Estimates for ideal, clean interfaces

{"formula": "face-centered cubic Pt(100)/C49 ZrSi2(010) stack", "xc": "estimated r2SCAN+rVV10", "W_sep [J/m²]": 5.31}
{"formula": "face-centered cubic Al(100)/cubic TbHg(111) stack", "xc": "estimated r2SCAN+rVV10", "W_sep [J/m²]": 2.16}